ML estimates for real and hypothetical materials (not simulated directly).

crystal & symmetry & functional & ionization energy [eV] \\
\hline
rhombohedral Ni2Cr10Zn3O20(01-15) slab & R-3m, #166 & ML-r2SCAN & 4.55 \\